According to ML-r2SCAN meta-GGA, a neutral Pd monovacancy (VPd) in PtPd2ZnO6 (No. 65) (Pd-rich conditions) has a defect formation energy of 2.9 eV.
At the ML-HSE06+SOC level, InAs/In0.875Ga0.125As0.125P0.875 on InP(001) (remark: this method failed a lab check) shows a VBO (InAs − In0.875Ga0.125As0.125P0.875) of 0.5 eV.
According to ML-r2SCAN with HSE06's shift, glassy Nb0.7Ti0.3O2.35 (remark: a learned potential made the glass; this method failed a lab check) has a predicted Tauc-plot optical bandgap of 4.1 eV.
According to ML-r2SCAN+rVV10, amorphous Ti74Cl26 at 1.958 g/cm³ (remark: a learned potential made the glass) has a Young's modulus (Y) of 86 GPa.
At the ML model of a dielectric-dependent hybrid+SOC level, the interface of NaSbO3 with Y0.5La0.5ScO3 on a (001) SrTiO3 substrate (remark: this method failed a lab check) shows a CBO (La0.5Y0.5ScO3 − NaSbO3) of 3.8 eV.
At the ML-r2SCAN meta-GGA level, Ga2CuSeS2 (No. 119) shows an isotopically pure average lattice thermal conductivity at 300 K (r2SCAN, BTE) of 9 W/m-K.
At the ML-r2SCAN meta-GGA level, Ni6Ti2La6K9 (No. 65) shows an intraband plasma frequency of 1.8 eV.
At the ML-r2SCAN meta-GGA level, a (101)-oriented Au2Ba6As surface (No. 58) shows a work function φ of 2.4 eV.
At the ML-HSE06 hybrid DFT level, glassy Ge14S20Se57Si9 (remark: a learned potential made the glass) shows a predicted Eg excluding tail states of 2.6 eV.
According to ML-HSE06 hybrid DFT, ThMgO3 (No. 161) has a formation energy of -3.4 eV per atom.
According to ML-r2SCAN+rVV10 with HSE06 band edges, the Pd(100)–ML α-In2Se3 (octahedral In down) interface (remark: this method failed a lab check) has a Schottky barrier Φn of -0.2 eV.
According to ML-r2SCAN meta-GGA, Ti2Hf21La6O40 (No. 118) has a predicted bandgap energy of 0.2 eV.